Calculated results with some random noise added

Ta_{Hf}–Sc_{Hf} in HfO₂ [Pca2₁, #29] was studied in approximate HSE06 hybrid DFT (remark: some electrons of Sc_Hf–Ta_Hf(-4) may be the host's own; some electrons of Sc_Hf–Ta_Hf(-5) may be the host's own; Sc_Hf–Ta_Hf(-5) may not be converged), where its transition level above valence band (-4/-5) equals 6.48 eV.

Zn_{Si}–Bi_{Si} in Si was studied in approximate HSE06 hybrid DFT, where its binding energy (positive if they attract) (between neutral defects) equals 1.63 eV.

Within approximate HSE06 hybrid DFT, N_{O}–C_{O} in HfZrO₄ [Pc, #7] (ordered alloy) (remark: a level of C_O–N_O may be missing) is found to have a binding energy (positive if they attract) (C_O(0) + N_O(-1) → C_O–N_O(-1)) of 0.99 eV.

Ge_{Si}–B_{C} in 4H-SiC [P6₃mc, #186] was studied in approximate HSE06 hybrid DFT, where its transition level above valence band (+1/0) equals -0.2 eV.